Surrogate-model predictions

With estimated HSE06, we obtain for a complex of substitutional Ga on the O sublattice and substitutional Te on the O sublattice in monoclinic ZrO2 (remark: shallow levels aren't counted) a +5/+3 level relative to the VBM of 2.13 eV.